Machine-learning estimates, not calculations

Q: What does ML-estimated r2SCAN+rVV10 give for the MgPd (110) (Pm-3m)/BaTiO₃ (100) (P4mm) interface (remark: this method failed a lab check: work of separation)?
A: The work of separation is 1.35 J/m².

Task: estimate the ML-estimated r2SCAN+rVV10 result for the PtAl (110) (P2₁3)/PtGe₂ (110) (Pnnm) interface.
Answer: work of separation 2.56 J/m²

Task: estimate the ML-estimated r2SCAN+rVV10 result for the SrTiO₃ (110) (Pm-3m)/K₂Te (110) (Fm-3m) interface.
Answer: work of separation 0.75 J/m²

Q: What does ML-estimated r2SCAN+rVV10 give for the ScAlO₃ (001) (Pnma)/SrO₂ (001) (I4/mmm) interface?
A: The work of separation is 0.94 J/m².

Q: What does ML-estimated r2SCAN+rVV10 give for the Zr₂InN (0001) (P6₃/mmc)/Si₂N₂O (100) (Cmc2₁) interface (remark: this method failed a lab check: work of separation)?
A: The work of separation is 3.84 J/m².

Q: What does ML-estimated r2SCAN+rVV10 give for Im-3m Cr(110) on R-3m LiRhO2(10-14) (remark: this method failed a lab check: work of separation)?
A: The work of separation is 4.18 J/m².

Q: What does ML-estimated r2SCAN+rVV10 give for the Ti (0001) (P6₃/mmc)/V₃Si (100) (Pm-3n) interface?
A: The work of separation is 4.53 J/m².

Q: What does ML-estimated r2SCAN+rVV10 give for the Pb (100) (Fm-3m)/MgV₂O₆ (001) (C2/m) interface (remark: this method failed a lab check: work of separation)?
A: The work of separation is 0.33 J/m².

Task: estimate the ML-estimated r2SCAN+rVV10 result for the K₂Se (111) (Fm-3m)/PbO (100) (Pbcm) interface.
Answer: work of separation 0.3 J/m²

Q: What does ML-estimated r2SCAN+rVV10 give for the MgGeN₂ (010) (Pna2₁)/Cu₂ZnSnS₄ (100) (I-4) interface?
A: The work of separation is 1.11 J/m².

Task: estimate the ML-estimated r2SCAN+rVV10 result for the ZrTe₃ (001) (P2₁/m)/HfH₂ (101) (I4/mmm) interface.
Answer: work of separation 0.93 J/m²

Task: estimate the ML-estimated r2SCAN+rVV10 result for the Ni₃Se₂ (10-11) (R32)/Ni₃P (110) (I-4) interface.
Answer: work of separation 1.71 J/m²

Q: What does ML-estimated r2SCAN+rVV10 give for the LaB₆ (111) (Pm-3m)/BaI₂ (001) (Pnma) interface (remark: this method failed a lab check: work of separation)?
A: The work of separation is 0.5 J/m².

Task: estimate the ML-estimated r2SCAN+rVV10 result for a Ce (111) coating on LaInO₃ (001) (remark: this method failed a lab check: a work of adhesion's change between two substrates).
Answer: work of separation 3.29 J/m²

Q: What does ML-estimated r2SCAN+rVV10 give for Fd-3m ZnAl2O4(100) on F-43m InP(100)?
A: The work of separation is 2.28 J/m².

Task: estimate the ML-estimated r2SCAN+rVV10 result for F-43m InAs(110) on P-62m NaO(10-10).
Answer: work of separation 1.15 J/m²

Task: estimate the ML-estimated r2SCAN+rVV10 result for the ZrTe₃ (001) (P2₁/m)/TbAs (100) (Fm-3m) interface.
Answer: work of separation 0.52 J/m²

Q: What does ML-estimated r2SCAN+rVV10 give for the LiPd (10-10) (P-6m2)/CuS₂ (100) (Pa-3) interface?
A: The work of separation is 1.91 J/m².

Q: What does ML-estimated r2SCAN+rVV10 give for the AuSn (10-11) (P6₃/mmc)/WTe₂ (001) (Pmn2₁) interface?
A: The work of separation is 0.58 J/m².

Task: estimate the ML-estimated r2SCAN+rVV10 result for the ScNiSb (100) (F-43m)/InP (100) (F-43m) interface.
Answer: work of separation 2.19 J/m²

Task: estimate the ML-estimated r2SCAN+rVV10 result for the Cr₃C₂ (001) (Pnma)/PdGe (101) (Pnma) interface.
Answer: work of separation 3.3 J/m²

Q: What does ML-estimated r2SCAN+rVV10 give for the HfO₂ (001) (P4₂/nmc)/BaTe (100) (Fm-3m) interface?
A: The work of separation is 0.83 J/m².

Q: What does ML-estimated r2SCAN+rVV10 give for the Ag₂BaSnS₄ (001) (I222)/CdS (11-20) (P6₃mc) interface?
A: The work of separation is 0.71 J/m².

Q: What does ML-estimated r2SCAN+rVV10 give for the In (001) (I4/mmm)/KMgF₃ (110) (Pm-3m) interface (remark: this method failed a lab check: work of separation)?
A: The work of separation is 0.32 J/m².

Q: What does ML-estimated r2SCAN+rVV10 give for Fm-3m Pb(110) on Fm-3m PbSe(110) (remark: this method failed a lab check: work of separation)?
A: The work of separation is 0.67 J/m².

Q: What does ML-estimated r2SCAN+rVV10 give for the LaGaO₃ (100) (Pnma)/NaCl (110) (Fm-3m) interface?
A: The work of separation is 1 J/m².

Q: What does ML-estimated r2SCAN+rVV10 give for the V (100) (Im-3m)/TaB (111) (Cmcm) interface?
A: The work of separation is 4.97 J/m².

Q: What does ML-estimated r2SCAN+rVV10 give for I4/mmm MoSi2(110) on C2/m Ni3Sn4(001)?
A: The work of separation is 2.67 J/m².

Q: What does ML-estimated r2SCAN+rVV10 give for the PbBr₂ (001) (Pnma)/LiRhO₂ (0001) (R-3m) interface?
A: The work of separation is 0.4 J/m².

Task: estimate the ML-estimated r2SCAN+rVV10 result for the Ti₅Al₂C₃ (0001) (R-3m)/ZrNi₃ (0001) (P6₃/mmc) interface.
Answer: work of separation 4.49 J/m²

Q: What does ML-estimated r2SCAN+rVV10 give for Pm-3n Nb3Sn(110) on F-43m SiGe(110) (remark: this method failed a lab check: work of separation)?
A: The work of separation is 4.35 J/m².

Task: estimate the ML-estimated r2SCAN+rVV10 result for the NiGe (001) (Pnma)/BN (100) (F-43m) interface (remark: this method failed a lab check: work of separation).
Answer: work of separation 2.17 J/m²